Estimates for ideal, clean interfaces

R-3c GaF3(10-14) on Pnma LaFeO3(100) | estimated r2SCAN+rVV10 | W_sep 1.7 J/m2
Pb(100) grown on AlB2(10-11) | estimated r2SCAN+rVV10 | W_sep 1 J/m2